Rough figures, taken from calculations and perturbed at random.

Based on approximate DFT-r2SCAN, the (0/1-) level relative to the valence band maximum for the N-Si pair (N_C–Si_C) in diamond (C) is estimated at 3.62 eV.
Method: approximate DFT-HSE06; property: segregation energy from bulk Si0.5Ge0.5; structure: C replacing Ge or Si at the interface between Si0.5Ge0.5 and the Si(110) substrate (1.19×10¹⁴ per cm²) (remark: the alloy is an ordered stand-in); value: about -0.12 eV.
With the approximate DFT-r2SCAN functional, the energy of the impurity replacing P in the third atomic layer of In0.5Ga0.5P with respect to the main interface site for interfacial P-site Se in the In0.5Al0.5P/In0.5Ga0.5P(001) heterostructure (1.55×10¹⁴ per cm²) works out to about 0.0 eV.
Modelling Ti3V on amorphous HfO2 (remark: a learned potential made the glass) with approximate DFT-r2SCAN, one finds that the rigid work of separation is about 4.35 J/m2.
Going by approximate r2SCAN+rVV10 with HSE06 band edges, the conduction-band offset (MoO3 minus AgScSe2) for a MoO3(100) [Pnma]/AgScSe2(10-14) [P-3m1] heterostructure should be about -1.4 eV.
For Ga migration by the vacancy mechanism in ZrO2 (P21/c, monoclinic, on Zr's site, paired with a vacancy of Zr, charge -5) (remark: The guest and the vacancy have formal charges of one sign, so they may repel, and be kept together only by the definition), we find the approximate DFT-HSE06 energy barrier for migration along [0 1 0] to be about 2.9 eV.
Within the approximate r2SCAN+rVV10 with HSE06 band edges approximation, the Schottky barrier to the valence band for monolayer PdSe2 on ZrSiS (remark: this method failed a lab check: a barrier's change between two contacts, against spectra) takes the value about 1.05 eV.
Modelling B_Al, B_Ga or B_In at the In0.5Al0.5As/In0.5Ga0.5As(001) interface (1.44×10¹⁴ per cm²) with approximate DFT-r2SCAN, one finds that the band offset shift (In0.5Al0.5As − In0.5Ga0.5As) is about 0.00 eV.
The approximate r2SCAN+rVV10 with HSE06 band edges prediction for the valence-band offset (ZnO2H2 minus AlN) of P212121 ZnO2H2(001) on P63mc AlN(10-10) is about -0.67 eV.
Evaluating the conduction-band offset (Zn0.5625Cd0.4375Se0.5Te0.5 minus ZnTe) for ZnTe/Zn0.5625Cd0.4375Se0.5Te0.5 on GaSb(001) with approximate HSE06 with spin–orbit coupling gives about -0.9 eV.
